Surrogate-model predictions for known or invented materials (not simulated directly):

We ran ML-r2SCAN with HSE06 band edges on an O interstitial in rhombohedral TlKO₂ in R3̄m, rhombohedral (remark: further charges may be stable) and found that its transition level above valence band (+1/0) is 0.95 eV.

We ran ML-r2SCAN+rVV10 with HSE06 band edges on LaRu₂ (110) (Fd3̄m) on a Bi₂Al₄O₉ (010) (Pbam) substrate (remark: this method failed a lab check) and found that its electron barrier is 0.51 eV.

When monoclinic CoNb₃YBa₂O₁₂ in C2/m, monoclinic is calculated with ML-HSE06, the electronic permittivity is 4.59.

When YGa3 in Cmcm is calculated with ML-r2SCAN, the plasma frequency is 4.43 eV.

When C11H10ClNO2S in P-1 is calculated with ML-r2SCAN+rVV10, the hole mass is 9.3 m_e.

When tetragonal Pt₄Bi₈Zn₄Sr in P4mm, tetragonal is calculated with ML-r2SCAN+rVV10, the plasma frequency is 3.67 eV.

We ran ML-r2SCAN+rVV10 on triclinic C₂₄H₂₄Cl₂Th₈O₄Pt in P1̄, triclinic and found that its energy of formation is -0.70 eV per atom.

We ran ML-r2SCAN on monoclinic MgLaSrSbO₆ in P2₁, monoclinic (temperature: 300) and found that its mean lattice thermal conductivity with one isotope of each element at 300 K by the Boltzmann equation in r2SCAN is 3.7 W/(m K).